Machine-learning estimates, not calculations

compound; method; remark; interfacial work of separation [J/m²]
Fm-3m Ir(100) on Fm-3m Al(110); estimated r2SCAN+rVV10; -; 6.19
Pt6Si5(001) on Nb3Au(111); estimated r2SCAN+rVV10; -; 4.76
I4/mmm TiH2(101) on Pm-3m LaPb3(110); estimated r2SCAN+rVV10; -; 1.16
Cs2TeCl6(110) on RbErO2(10-14); estimated r2SCAN+rVV10; -; 0.41
Nb(100) on NdPdBi(110); estimated r2SCAN+rVV10; this method failed a lab check: work of separation; 2.6
ZnIn2Te4(001) on AgGaSe2(101); estimated r2SCAN+rVV10; -; 0.58
Mo2C(101) on Au(100); estimated r2SCAN+rVV10; -; 3.17
NbFeSb(110) on GaSb(110); estimated r2SCAN+rVV10; -; 2.41
P63/mmc Ti3Al(20-21) on P63/mmc Hf(0001); estimated r2SCAN+rVV10; -; 4.07
TiTc(100) on PdSb2(111); estimated r2SCAN+rVV10; -; 3.28
TaO2(110) on NdGa2(10-11); estimated r2SCAN+rVV10; -; 1.78
Cmcm CaPtO3(011) on Cmcm InBr(010); estimated r2SCAN+rVV10; -; 1.34
In(110) on AgYTe2(001); estimated r2SCAN+rVV10; this method failed a lab check: work of separation; 0.5
Zr3Te(110) on BaNb7O9(001); estimated r2SCAN+rVV10; -; 2.54
BaPd(010) on RbO(001); estimated r2SCAN+rVV10; this method failed a lab check: work of separation; 0.18
ZrIr3(100) on LaRh(010); estimated r2SCAN+rVV10; -; 4.04
TiSi2(010) [Cmcm] on K(100); estimated r2SCAN+rVV10; -; 1
InF3(01-12) on BaI2(001); estimated r2SCAN+rVV10; -; 0.68
SrSn2As2(0001) on Sb2TeSe2(0001); estimated r2SCAN+rVV10; this method failed a lab check: work of separation; 0.4
Bi3Se4(0001) on CaWO4(001); estimated r2SCAN+rVV10; this method failed a lab check: work of separation; 0.29
GaAs(110) on Pb2OClF(010); estimated r2SCAN+rVV10; -; 0.55
tetragonal MoO2(100) on Li(110); estimated r2SCAN+rVV10; -; 2.55
Cmmm BiTi8O7(010) on I41/amd Sn(100); estimated r2SCAN+rVV10; -; 1.12
CuAl2(211) on HfSiS(001); estimated r2SCAN+rVV10; -; 0.73
P6/mmm YCu5(0001) on Fm-3m Ir2P(111); estimated r2SCAN+rVV10; -; 3.54
Pt2Si(100) on Ir3Si(001); estimated r2SCAN+rVV10; -; 3.99
ZrB12(111) on Na2S(111); estimated r2SCAN+rVV10; this method failed a lab check: work of separation; 0.69
Cu3Al(100) on Ni3Si(110); estimated r2SCAN+rVV10; -; 3.81
Pnma Cr3C2(101) on Fm-3m Co2MnGa(110); estimated r2SCAN+rVV10; -; 4.36
NdCd(111) on BeO(0001)A; estimated r2SCAN+rVV10; this method failed a lab check: work of separation; 2.22
Y3Ge5(001) on Cu2ZnGeSe4(001); estimated r2SCAN+rVV10; this method failed a lab check: work of separation; 1.09
I-4 ZnIn2Te4(100) on I-4 ZnAl2Te4(100); estimated r2SCAN+rVV10; -; 1.2